Surrogate-model predictions

Calculations on an interstitial copper atom next to an interstitial copper atom in monoclinic HfO2 with ML-DFT-HSE06 yield a binding energy (positive if they attract) (Cu_i(-1) + Cu_i(+1) → Cu_i–Cu_i(0)) of 1.02 eV.